Surrogate-model predictions

{"compound": "HfZrO4", "space_group": "Pc", "system": "Sr at a Hf site next to an extra, interstitial O atom, an ordered alloy", "method": "surrogate HSE06", "defect-pair binding energy for Sr_Hf(-2) + O_i(-2) → Sr_Hf–O_i(-4) [eV]": 0.18}
{"compound": "polar orthorhombic HfO2", "system": "Mg on Hf's site next to interstitial Na", "method": "ML-HSE06", "neutral-state association energy [eV]": 5.21}
{"compound": "wurtzite AlN", "system": "extra Na atom between lattice sites and substitutional Si on the N site side by side", "method": "ML-estimated HSE06", "charge-conserving binding energy for Si_N(+3) + Na_i(+1) → Si_N–Na_i(+4) [eV]": -0.7}
{"compound": "fluorite CeO2", "system": "niobium replacing a cerium atom next to a tellurium atom occupying an oxygen site", "method": "ML-HSE06", "neutral binding energy [eV]": 1.17}
{"compound": "wurtzite GaN", "system": "Ni interstitial beside Sc at a Ga site", "method": "ML-predicted HSE06", "remark": "shallow levels aren't counted", "+1/0 thermodynamic level (from VBM) [eV]": 1.86}
{"compound": "2H-MoS2", "system": "fluorine atom at an interstitial site beside boron substituting for molybdenum", "method": "ML-estimated HSE06", "binding energy with the Fermi level at the valence band's top [eV]": 0.59}
{"compound": "Al2O3", "system": "diffusing W interstitials in the +3 charge state, θ-phase", "method": "ML-r2SCAN", "migration enthalpy [eV]": 1.79}
{"compound": "zircon, ZrSiO4", "system": "Ca on Si's site next to interstitial K", "method": "surrogate HSE06", "remark": "shallow levels aren't counted", "transition level above valence band (+1/-1) [eV]": 1.54}